1. Cu$_2$TiSe$_3$ [C2/m, no. 12], missing Se atom ($\mathrm{V_{Se}}$): ML-r²SCAN with HSE06 band edges (remark: further charges may be stable) (0/-) acceptor level above the valence band 0.7 eV
2. monoclinic InNbO$_4$, interstitial Nb ($\mathrm{Nb_{i}}$): ML-DD-RSH-CAM (remark: further charges may be stable) (0/-) acceptor level above the valence band 5.0 eV